Zr-Zn-Ba compound Zr2ZnBa in I4/mmm
functional: ML-r²SCAN
D_calc: 5.74 g/cc

platinum copper antimonide (PtCuSb) in P21/c
functional: ML-r²SCAN
electronic density of states at the Fermi level N(EF): 0.329 per eV per atom